Properties predicted by machine learning

At the ML-r2SCAN level, Ba4NaRu3S12 (space group P6_3mc) shows a bulk modulus B0 of 48.6 GPa.

At the ML-r2SCAN+rVV10 level, BaCuIn (space group P2_13) shows a bulk modulus B0 of 40.1 GPa.